Output of a DFT surrogate for materials that may not exist.

Task: estimate the ML-DD-r²SCANH with spin-orbit coupling result for Ca₂MgSe₃ (space group Cc).
Answer: estimated bandgap energy 4.49 eV